Surrogate-model predictions

| crystal | symmetry | case | theory | remark | result |
|---|---|---|---|---|---|
| bulk 2H-WS2 | - | Mg atom occupying a W site next to substitutional Ta on the W sublattice | surrogate HSE06 | shallow levels aren't counted | transition level above valence band (-3/-4) 1.4 eV |
| bulk 2H-MoS2 | - | Ba_Mo substitution paired with Re replacing a Mo atom | ML-HSE06 | - | binding energy with the Fermi level at the conduction band's bottom 0.54 eV |
| GaAs | F-43m | vacancy-mediated Br_As (V_As partner) [+1], zinc-blende | ML-predicted r2SCAN | - | energy barrier for diffusion (excluding formation) 2.55 eV |
| α-quartz SiO2 | - | nearest-neighbor pair of a copper interstitial and copper substituting for silicon | ML-HSE06 | - | binding energy (positive if they attract) (Cu_Si(-3) + Cu_i(-1) → Cu_Si–Cu_i(-4)) 0 eV |
| α-Al2O3 | R-3c | Cu on Al's site next to Ge on Al's site | ML-predicted HSE06 | shallow levels aren't counted | thermodynamic +1/0 level above the valence band 1.07 eV |
| beta-Si3N4 | - | interstitial Fe immediately neighbouring the C_N substitutional defect | estimated HSE06 | - | complex binding energy with E_F at mid-gap 1.4 eV |
| monoclinic HfO2 | P21/c | Lu atom occupying a Hf site paired with a Sn_Hf substitution | ML-HSE06 | shallow levels aren't counted | transition level above valence band (+1/0) 0.24 eV |
| hafnon, HfSiO4 | - | complex of a vacant O site and a V_Si vacancy | ML-estimated HSE06 | - | energy lowering upon pairing, v_O(+1) + v_Si(-4) → v_O–v_Si(-3) 3.35 eV |
| silicon | - | Ti at a site normally held by Si in the first coordination shell of the Cr_i defect | estimated HSE06 | - | binding energy (positive if they attract) (between neutral defects) 0.33 eV |
| monoclinic ZrO2 | P21/c | complex of an extra H atom between lattice sites and O on the Zr sublattice at nearest-neighbour separation | ML-predicted HSE06 | shallow levels aren't counted | ε(-1/-3) − E_V 3.9 eV |
| C | Fd-3m | As_C–V_C complex with charge 0, diamond-cubic | ML-r2SCAN | - | hopping barrier for long-range diffusion 8.37 eV |
| zinc-blende InP | F-43m | nearest-neighbor pair of a silicon atom occupying an indium site and carbon in place of one indium atom | ML-estimated HSE06 | - | binding energy (positive if they attract) (between neutral defects) 0.57 eV |
| TiO2 | - | F_O bound to a nearest-neighbour O vacancy in charge state +3, anatase | ML-predicted r2SCAN | - | migration barrier 1.35 eV |
| zinc-blende SiGe | F-43m | vacancy of Ge next to interstitial Si, an ordered alloy | estimated HSE06 | shallow levels aren't counted | ε(0/-1) above the valence band maximum 0.92 eV |
| Sc2O3 | - | interstitially diffusing N [-1], bixbyite | ML-predicted HSE06 | - | hopping barrier for long-range diffusion 1.58 eV |
| 4H-SiC | P63mc | interstitial Be next to interstitial O | ML-predicted HSE06 | - | binding energy of the complex formed via Be_i(+2) + O_i(0) → Be_i–O_i(+2) 1.47 eV |
| fluorite CaF2 | - | S on F's site next to a vacancy of F | ML-estimated HSE06 | - | binding energy (positive if they attract) (S_F(-1) + v_F(+1) → S_F–v_F(0)) 1.55 eV |
| zinc-blende AlAs | - | I_As-V_As pair in charge state -2 | ML-predicted r2SCAN | - | activation energy for migration 2.96 eV |
| rock-salt TiC | - | Te_C + V_C complex | ML-predicted r2SCAN | - | rate-limiting migration barrier 5.49 eV |
| zircon-type ZrSiO4 | - | complex of Si at an interstitial site and the Se_O substitutional defect at nearest-neighbour separation | ML-HSE06 | shallow levels aren't counted | thermodynamic charge transition level (-1/-2) from the valence band 5.6 eV |
| ZnS | F-43m | Ru_int [+4], zinc-blende | ML-estimated r2SCAN | - | rate-limiting migration barrier 1.55 eV |
| tetragonal GeO2 | - | Mo substituting for Ge next to a single S atom replacing O | ML-estimated HSE06 | shallow levels aren't counted | (+4/+2) level measured from the valence band maximum 0.28 eV |
| CoSi2 | - | P_Co + V_Co complex, fluorite-type | ML-estimated r2SCAN | - | hopping barrier for long-range diffusion 2.88 eV |
| bulk hexagonal BN | - | Mo_B substitutional defect and an interstitial Co atom side by side | ML-HSE06 | - | Fermi-level-dependent binding energy at mid-gap 0.59 eV |
| InGaZnO4 | P2/m | Zr substituting for Ga and a single W atom replacing Zn on neighbouring sites, an ordered alloy | estimated HSE06 | shallow levels aren't counted | E(+3/+2) − E_VBM 2.43 eV |
| β-Ga2O3 | - | magnesium on the gallium site beside calcium at a gallium site | estimated HSE06 | shallow levels aren't counted | thermodynamic -1/-2 level above the valence band 1.47 eV |
| wurtzite ZnO | - | Ge_Zn with a neighbouring V_Zn, q = 0 | ML-r2SCAN | - | migration barrier 1.72 eV |
| wurtzite GaN | - | interstitial Fe beside a Sc atom occupying a Ga site | ML-HSE06 | - | binding energy (attraction positive) for Sc_Ga(0) + Fe_i(0) → Sc_Ga–Fe_i(0) 0.34 eV |
| hexagonal La2O3 | - | substitutional Lu on the La site with the N-on-O substitution as its nearest neighbour | ML-HSE06 | shallow levels aren't counted | (0/-1) level measured from the valence band maximum 2.3 eV |
| litharge-type SnO | - | interstitial Li next to interstitial Mn | estimated HSE06 | - | neutral complex dissociation energy 0.08 eV |
| sinoite (Si2N2O) | - | nearest-neighbour pair of F at a site normally held by O and the Na-on-Si substitution | estimated HSE06 | - | association energy for F_O(+1) + Na_Si(-1) → F_O–Na_Si(0) 2.75 eV |
| HfZrO4 | Pc | one Y atom in place of a host Hf atom immediately neighbouring one Sc atom in place of a host Zr atom, an ordered alloy | ML-HSE06 | shallow levels aren't counted | (+1/0) level measured from the valence band maximum 0.55 eV |